Estimates from a network trained on simulations:

In0.48Zn0.36Sn0.16O1.4 glass / ML-r²SCAN+rVV10 (remark: a learned potential made the glass) / formation energy: -1.70 eV/atom